NbCsOCl<sub>4</sub> (space group C2)
functional: ML-r2SCAN+rVV10 shifted to the HSE06 gap
589 nm birefringence: 0.141

Ca<sub>11</sub>H<sub>10</sub>N<sub>4</sub>O (space group Aea2)
functional: ML-r2SCAN+rVV10 shifted to the HSE06 gap
589 nm birefringence: 0.039

La₃CuSnSe₇ (space group P6₃)
functional: ML-r2SCAN+rVV10 shifted to the HSE06 gap
589 nm birefringence: 0.070

V<sub>3</sub>Si<sub>4</sub>O<sub>10</sub>F<sub>2</sub> (space group C2/m)
functional: ML-r2SCAN+rVV10 shifted to the HSE06 gap
589 nm birefringence: 0.055

tin gallium sulfide SnGa<sub>2</sub>S<sub>4</sub> (space group I-4)
functional: ML-r2SCAN shifted to the HSE06 gap
589 nm birefringence: 0.107

CaSbO4 (space group Pnc2)
functional: ML-r2SCAN+U shifted to the HSE06 gap
589 nm birefringence: 0.199

gold zirconium oxide Au<sub>2</sub>ZrO<sub>4</sub> (space group C2/c)
functional: ML-r2SCAN shifted to the HSE06 gap
589 nm birefringence: 1.02

MnAs2O4 (space group C2/m)
functional: ML-r2SCAN+rVV10 shifted to the HSE06 gap
589 nm birefringence: 0.142

AlCaAsO (space group P6<sub>3</sub>mc)
functional: ML-r2SCAN shifted to the HSE06 gap
589 nm birefringence: 0.34

Nb<sub>3</sub>Rb<sub>4</sub>Cs<sub>5</sub>S<sub>4</sub>Br<sub>12</sub>Cl<sub>2</sub> (space group P-3m1)
functional: ML-r2SCAN+rVV10 shifted to the HSE06 gap
589 nm birefringence: 0.120

thallium lithium lanthanum chloride TlLiLaCl<sub>5</sub> (space group C2/c)
functional: ML-r2SCAN+rVV10 shifted to the HSE06 gap
589 nm birefringence: 0.035

Y2Ga4Se11 (space group I4/m)
functional: ML-r2SCAN+rVV10 shifted to the HSE06 gap
589 nm birefringence: 0.82